Estimates, from a fitted model

# ML-estimated Debye temperature [kelvin]
Te2Gd3: 178
P2Te3: 176
K(PdSe)2: 186
SeSn2P3 (F-43m): 260
Sr0.9Pt0.1Ge3: 285
Hf5Ga0.53Sn2.85Si0.15: 271
LuCrC2: 517
tetragonal SrSi3 (I4/mmm, no. 139): 420
MnHf3F14: 329
Li9P9S2: 410
La4CdOs: 160
Ta0.06Nb1.94NiO6: 511
Ni6Nb6C: 414
CaCo4Bi12: 158
MnGa2: 378
Ce3Ru3Bi4: 193